# Estimates from a network trained on simulations

Crystal & Space group & System & Theory & Remark & Result \\
\hline
BaSc$_2$Zn$_3$Au$_{18}$ & P4/m, tetragonal & - & ML-r2SCAN & - & elastic tensor component C$_{44}$ 24.5 GPa \\
MgLaInO$_4$ & Pca2$_1$, orthorhombic & In on the La site, Δμ at the growth limit of lowest defect ΔH$_f$ & ML-r2SCAN with HSE06 band edges & further charges may be stable & formation energy at the VBM for charge state +2 0.33 eV \\